Surrogate-model predictions for known or invented materials.

ML-r²SCAN run on orthorhombic HfCaO (Cmcm), neutral O vacancy defect, O-rich finished: total magnetic moment change ΔM = 0.01 Bohr magnetons
ML-r²SCAN run on cubic CuAu (Pm-3m), neutral Cu vacancy defect, Cu-rich finished: total magnetic moment change ΔM = 0.00 Bohr magnetons
ML-r²SCAN run on monoclinic Sc4GeO8 (C2/m), neutral O vacancy defect, O-rich finished: total magnetic moment change ΔM = 0.00 Bohr magnetons
ML-r²SCAN run on rhombohedral IrNi3O6 (R-3), neutral Ni vacancy defect, Ni-rich finished: total magnetic moment change ΔM = -1.18 Bohr magnetons